Zr₀.₆Al₀.₄O₁.₈/Ga₂AsP interface by ML-r2SCAN with hybrid band edges (remark: a learned potential made the glass; this method failed a lab check) => ΔEc (Zr₀.₆Al₀.₄O₁.₈ relative to Ga₂AsP) 1.46 eV
Be₀.₇Zr₀.₃O₁.₃/Si interface by ML-r2SCAN with hybrid band edges (remark: a learned potential made the glass; this method failed a lab check) => ΔEc (Be₀.₇Zr₀.₃O₁.₃ relative to Si) 1.81 eV